Values estimated by a neural network:

W5CrIr6 (Immm), (110) surface by ML-DFT-r2SCAN → surface energy 3.24 J/m²
Ca4Ga3Ge (Pmm2), (001) surface by ML-r2SCAN+rVV10 → surface energy 0.57 J/m²
Ba3CeNp2O9 (P-3m1), (10-11) surface by ML-DFT-r2SCAN → surface energy 0.90 J/m²
Si3Ni2Sn9Te15 (P-42m, #111), (001)-oriented surface by ML-DFT-r2SCAN → surface energy 0.14 J/m²
Pt3K2Sb3 (P63/mcm, #193), (10-10)-oriented surface by ML-DFT-r2SCAN → surface energy 0.36 J/m²
alpha-Sn3Co, (100)-oriented surface by ML-DFT-r2SCAN → surface energy 0.56 J/m²
Cr2Tm4Ge3Te3 (R-3m, #166), (01-18)-oriented surface by ML-r2SCAN+rVV10 → surface energy 0.96 J/m²
indium sesquitelluride (Cc, #9), (110)-oriented surface by ML-r2SCAN+rVV10 → surface energy 0.44 J/m²